Machine-learning estimates for materials that may not exist.

crystal  space group  system  functional  remark  result
Sr₇Cu₈CoO₁₆  P1  -  ML-r2SCAN+U and HSE06  -  ion-clamped dielectric constant 4.66
ZrTe  P4/nmm  (001) surface  ML-r2SCAN+rVV10  -  work function φ 3.79 eV
Ca₀.₅Pb₀.₅SnO₃/SrHfO₃ interface grown on Sr₀.₅Pb₀.₅Hf₀.₇₅Sn₀.₂₅O₃(001)  -  -  an ML model of a dielectric-dependent hybrid with spin–orbit coupling  this method failed a lab check  valence band lineup (first layer measured from the second layer) 1.11 eV
ML HfS₂ contacted by ZrTe₂  -  -  ML-r2SCAN+rVV10 with HSE06 band edges  this method failed a lab check  Ec − EF at the interface 0.29 eV
a-(Al₂O₃)₀.₄₉₅(La₂O₃)₀.₃₀₆(ZrO₂)₀.₁₉₈  -  -  ML-r2SCAN+rVV10  a learned potential made the glass  Young's modulus 105 GPa
Sr₃MgBe₃In₂O₅  C2/m  -  ML-r2SCAN+U  -  intraband plasma frequency 2.76 eV
(301)-oriented NbRuRhPd surface  Pmmm  -  ML-RPBE  -  CO adsorption energy (RPBE) -1.93 eV
HfTiS₄  P1  neutral titanium-site vacancy (V_Ti), Ti-rich limit  ML-DFT (r2SCAN)  -  formation energy 6.77 eV
K₀.₅Ag₀.₅NbO₃/CaHfO₃ interface grown on LaAl₀.₇₅In₀.₂₅O₃(001)  -  -  an ML model of a dielectric-dependent hybrid with spin–orbit coupling  this method failed a lab check  conduction band lineup (second layer measured from the first layer) 3.36 eV
film of YNi₂(100) (Fd3̄m) on CaTiSiO₅(100) (P2₁/c)  -  -  ML-r2SCAN+rVV10  this method failed a lab check  ideal work of separation 1.79 J m⁻²
a-As₂₈Se₆₆S₆  -  -  ML-r2SCAN with HSE06's shift  a learned potential made the glass; this method failed a lab check  predicted optical band gap Eg from the Tauc plot 1.56 eV
BaLaY₃Ge₃O₁₃  P3̄  -  ML-hybrid DFT (HSE06)  -  predicted VBM–CBM gap 5.80 eV
RbNdS₂  R3̄m  -  ML-r2SCAN and r2SCAN+rVV10  -  ion-clamped dielectric constant 4.55
(100)-oriented Zn₂GeTe₄ surface  Pnma  -  ML-r2SCAN+rVV10  -  ionization potential (IP) 5.18 eV
Y₂Mg₄ZrW₂Au  P2/m  -  ML-DFT (r2SCAN)  -  heat of formation -0.13 eV atom⁻¹
Rh3Te2 on ZnS(001)  -  -  ML-r2SCAN with HSE06 band edges  this method failed a lab check  Ec − EF at the interface 1.82 eV
Ge₁₅ZrO₃₂  P1  -  ML-DFT (r2SCAN)  -  bulk elastic modulus 205 GPa
Cs2S  P63/mmc  -  ML-r2SCAN+rVV10  -  shear modulus 7.8 GPa
CaInTaO₅  C2/c  -  ML-hybrid DFT (HSE06)  -  predicted VBM–CBM gap 4.48 eV
(131)-oriented RuP₄ surface  P2₁/c  from the bulk band edges  ML-DFT (r2SCAN)  -  ionization potential (IP) 5.37 eV
Sr₃P₂O₈(011̄2) (R3̄m)/HfO₂(011) (Pbca) junction  -  -  ML-r2SCAN+rVV10 with HSE06 band edges  -  valence band lineup (film measured from the substrate) -0.49 eV
Sc₈CoNi₂  C2/m  -  ML-DFT (r2SCAN)  -  shear modulus 31.7 GPa
(201)-oriented C₈H₂₀AlNO surface  P1̄  -  ML-DFT (r2SCAN)  -  ionization potential (IP) 4.86 eV
La₇In₃  Immm  -  ML-DFT (r2SCAN)  -  heat of formation -0.42 eV atom⁻¹